Surrogate-model predictions

## wurtzite ZnO, F substituting for O directly beside a single N interstitial
ML-HSE06 results
binding energy evaluated at the valence band's top: -0.95 eV

## rutile GeO2, Ni_Ge substitutional defect with the Be_i defect as its nearest neighbour
estimated HSE06 results
defect-pair binding energy for Ni_Ge(-1) + Be_i(+2) → Ni_Ge–Be_i(+1): 1.45 eV

## h-BN [P63/mmc], Zn on B's site next to a vacancy of B
estimated HSE06 results
binding energy (positive if they attract) (Zn_B(-1) + v_B(-2) → Zn_B–v_B(-3)): -0.24 eV

## α-Al2O3 [R-3c], V_O-Be_i complex
estimated HSE06 results
complex binding energy for total charge +4: -1.11 eV

## monoclinic HfO2, Na on the Hf sublattice paired with the Cu interstitial at nearest-neighbour distance
estimated HSE06 results
binding energy (positive if they attract) (Na_Hf(-2) + Cu_i(+2) → Na_Hf–Cu_i(0)): 2.37 eV

## CuAu-I ordered InGaAs2, C at an In site beside Al replacing a Ga atom, an ordered alloy
surrogate HSE06 results
binding energy (attraction positive) for Al_Ga(0) + C_In(+1) → Al_Ga–C_In(+1): 0.1 eV

## wurtzite GaN, H_i defect and Ta substituting for Ga on neighbouring sites
ML-predicted HSE06 results
binding energy, neutral complex from neutral partners: 1.93 eV

## beta-Ga2O3, C_O-N_i pair
estimated HSE06 results
binding energy associated with C_O(0) + N_i(-1) → C_O–N_i(-1): 1.28 eV

## zircon-type HfSiO4, Ti on the Si sublattice as a nearest neighbour of one Sc atom in place of a host Hf atom
ML-estimated HSE06 results
neutral complex dissociation energy: 0.28 eV

## 3C-SiC, first-neighbour pair formed by an empty C lattice site and the Cr interstitial
ML-HSE06 results
neutral complex dissociation energy: 3.02 eV

## diamond, interstitial K next to interstitial K
ML-estimated HSE06 results
binding energy at E_F = the conduction band's bottom: 0.52 eV

## c-Si, nearest-neighbor pair of a carbon interstitial and a missing silicon atom
ML-estimated HSE06 results
defect-pair binding energy for v_Si(-1) + C_i(0) → v_Si–C_i(-1): 3 eV

## α-quartz SiO2, S_O substitutional defect with Hf on the Si sublattice as its nearest neighbour
ML-predicted HSE06 results
binding energy of the -2 complex: 1.11 eV

## 2H-MoS2, substitutional Be on the Mo sublattice paired with Li at a Mo site
ML-HSE06 results
complex binding energy for total charge -1: 1.54 eV

## rutile SnO2, Te on O's site next to a vacancy of Sn
ML-estimated HSE06 results
energy gain upon Te_O(+3) + v_Sn(0) → Te_O–v_Sn(+3): 7.2 eV

## wurtzite AlN [P63mc], nearest-neighbor pair of interstitial chromium and substitutional titanium on the aluminum sublattice
surrogate HSE06 results
binding energy (positive if they attract) (Ti_Al(+1) + Cr_i(+3) → Ti_Al–Cr_i(+4)): -1.62 eV

## zinc-blende GaP, La substituting for Ga in the first coordination shell of the Fe-on-Ga substitution
ML-HSE06 results
binding energy (positive if they attract) (Fermi level at the conduction band's bottom): 0.14 eV

## bixbyite In2O3 [Ia-3], Ca on In's site next to Ge on In's site
surrogate HSE06 results
binding energy (positive if they attract) (Fermi level at mid-gap): 0.55 eV